# Machine-learning estimates (not calculations)

We ran ML-DFT (r2SCAN) on Ba7AgI14Br (P31m) and found that its conduction-band effective mass along c is 1.00 mₑ.